Learned estimates of DFT results for possibly hypothetical materials:

We ran ML-r²SCAN+rVV10 on Pbcn W2C(101) on C2/m Ga2O3(100) (remark: this method failed a lab check) and found that its work of separation (WoS) is 1.95 J m-2.

When c-BN (110) contacted by NbN is calculated with ML-r²SCAN with HSE06 band edges (remark: this method failed a lab check), the n-type Schottky barrier height is 3.28 eV.

We ran ML-r²SCANh on rhombohedral ordered Sn₀.₉₃₇₅Ge₀.₀₆₂₅S₂ [No. 166] and found that its formation enthalpy is -0.48 eV per atom.

We ran ML-r²SCAN+U on AgCuPdO4 [Imma] and found that its formation enthalpy is -0.50 eV per atom.

When melt-quenched amorphous Si₀.₅₈Mg₀.₄₂O₁.₁₇N₀.₂₇ is calculated with ML-r²SCAN (remark: a learned potential made the glass), the form. energy is -2.53 eV per atom.

We ran ML-r²SCAN+rVV10 on a learned potential's paths on diffusion of interstitial Ga in rhombohedral Mn₄CrGa₈Se₁₄ [No. 166] (path: the easiest) and found that its diffusion barrier is 0.53 eV.

We ran ML-r²SCAN with HSE06's shift on melt-quenched amorphous Te₅₂S₃₄Si₁₀As₄ (remark: a learned potential made the glass; this method failed a lab check) and found that its estimated Tauc band gap is 0.74 eV.

When R-3c Ti2O3(11-20) on P4/mbm YB4(001), fit 3 is calculated with ML-r²SCAN+rVV10 (remark: this method failed a lab check), the work of separation (WoS) is 2.56 J m-2.

When Si on Al's site in Cu2InAlTe4 [I-4] is calculated with ML-r²SCAN+rVV10 with HSE06 band edges (remark: further charges may be stable), the trap level E_t − E_v (0/+) is 1.16 eV.

We ran ML-r²SCAN on Mg-doped Ag at 650 K and found that its grain-boundary segregation free energy ΔG_seg is -0.13 eV.

When orthorhombic HgBe₂S₃ [No. 43] is calculated with ML-r²SCAN and r²SCAN+rVV10, the ε_s is 10.9.

We ran ML-r²SCAN on Ba2Bi2MgZnF14 [I-4] and found that its formation enthalpy is -3.25 eV per atom.

When migration of the O vacancy in orthorhombic TaInSn₂₂S₂₁O₂₀ [No. 40] (ion charge: -2, path: the easiest) is calculated with ML-r²SCAN+rVV10 on a learned potential's paths, the diffusion barrier is 1.05 eV.

We ran ML-r²SCAN+rVV10 on monoclinic Ta₂O₅ [No. 11] (at 300 K) and found that its κ_lat without phonon-isotope scattering is 8.4 W m⁻¹ K⁻¹.

When an orthorhombic CaTiO₃ (010)/cubic ZrO₂ (110) heterostructure is calculated with ML-r²SCAN+rVV10 with HSE06 band edges, the hole barrier from CaTiO₃ into ZrO₂ is 0.00 eV.

When monoclinic La₂Be₂FeC₂O₁₀ [No. 14] is calculated with ML-r²SCAN+U (remark: without LO-TO splitting), the ω_max(Γ) is 1405 cm^-1.